Estimated by a model fitted to DFT

GaAs, vacancy-assisted Li on Ga sites (with V_Ga) carrying total charge -5, zinc-blende by ML-r2SCAN → energy barrier for diffusion (excluding formation) 1.76 eV
crystalline InGaZnO4, with Ga and Zn ordered in rows, mobile interstitial I in charge state -1 by ML-HSE06 → migration barrier 0.85 eV
TiN (Fm-3m), Bi migration by the vacancy mechanism, rock-salt, on Ti's site, paired with a vacancy of Ti by ML-predicted r2SCAN → hopping barrier for long-range diffusion 4.15 eV
SiC, In_Si–V_Si complex, q = +3, 3C by ML-estimated HSE06 → diffusion barrier 5.94 eV
ZrSiO4 (I41/amd), C migration by the interstitial mechanism, zircon-type, charge 0 by estimated HSE06 → long-range migration barrier 1.72 eV
YF3 (Pnma), interstitially diffusing Au, q = +1, orthorhombic by estimated r2SCAN → kinetic barrier to long-range diffusion 1.11 eV
LaAlO3, interstitial As, q = +5, rhombohedral by ML-r2SCAN → migration barrier 2.79 eV
TiO2 (P42/mnm), Au in interstitial configuration with charge -1, rutile by ML-HSE06 → diffusion barrier 1.2 eV